Machine-learning estimates, not calculations

We ran ML-estimated r2SCAN+rVV10 on Pnma Cr3C2(100)/Im-3m Fe(110) and found that its work per unit area to separate the interface into two free surfaces is 5 J/m2.

When P63/mmc Sr(10-10) on Pm-3n Mo3Si(100) is calculated with ML-estimated r2SCAN+rVV10, the work per unit area to separate the interface into two free surfaces is 2.19 J/m2.

When AgMg(110) on a Si2N2O(010) substrate is calculated with ML-estimated r2SCAN+rVV10 (remark: this method failed its lab check), the reversible work per unit area to separate the interface into two free surfaces is 1.65 J/m2.

When P6_3/mmc WSe2(0001)/Fd-3m ZnCr2O4(111) is calculated with ML-estimated r2SCAN+rVV10, the work per unit area to separate the interface into two free surfaces is 0.36 J/m2.

When Imm2 Cu2SnTe3(010)/P-3m1 Ag2F(10-10) is calculated with ML-estimated r2SCAN+rVV10, the work per unit area to separate the interface into two free surfaces is 0.72 J/m2.

When Fd-3m YNi2(100) on Pm-3m AuZn(100) is calculated with ML-estimated r2SCAN+rVV10, the work per unit area to separate the interface into two free surfaces is 3.19 J/m2.

When P4_2/mnm IrO2(101)/I4/mmm Ca4As2O(001) is calculated with ML-estimated r2SCAN+rVV10 (remark: this method failed a lab check: work of separation), the work per unit area to separate the interface into two free surfaces is 1.75 J/m2.

When Pm-3m LaCd(110)/P6/mmm SrPd5(0001) is calculated with ML-estimated r2SCAN+rVV10, the work per unit area to separate the interface into two free surfaces is 3.73 J/m2.

When Fm-3m TiC(100)/Fm-3m ScAs(100) is calculated with ML-estimated r2SCAN+rVV10, the work per unit area to separate the interface into two free surfaces is 1.13 J/m2.

When Pmmn CuTe(001)/P6_3/mmc Ru(10-10) is calculated with ML-estimated r2SCAN+rVV10, the work per unit area to separate the interface into two free surfaces is 2.06 J/m2.

When Pnma Ni2Ge(100)/Pm-3m Cu3Au(100) is calculated with ML-estimated r2SCAN+rVV10, the work per unit area to separate the interface into two free surfaces is 3.2 J/m2.

When Pm-3m TiRe(111)/I4/mmm In(101) is calculated with ML-estimated r2SCAN+rVV10, the work per unit area to separate the interface into two free surfaces is 3.22 J/m2.

When P4/mmm FePt(001)/Ia-3 In2O3(100) is calculated with ML-estimated r2SCAN+rVV10 (remark: this method failed a lab check: work of separation), the work per unit area to separate the interface into two free surfaces is 1.61 J/m2.

When P6_3/m Nb3Se4(10-10)/Pnma SrGd2O4(001) is calculated with ML-estimated r2SCAN+rVV10 (remark: this method failed a lab check: work of separation), the work per unit area to separate the interface into two free surfaces is 1.58 J/m2.

We ran ML-estimated r2SCAN+rVV10 on P-3m1 Ta2C(10-10)/P2_1/c Ba2Bi2O5(100) (remark: this method failed a lab check: work of separation) and found that its work per unit area to separate the interface into two free surfaces is 2.25 J/m2.

We ran ML-estimated r2SCAN+rVV10 on Fd-3m LiZn(111)/P-62m CaAgAs(10-10) (remark: this method failed a lab check: work of separation) and found that its work per unit area to separate the interface into two free surfaces is 1.95 J/m2.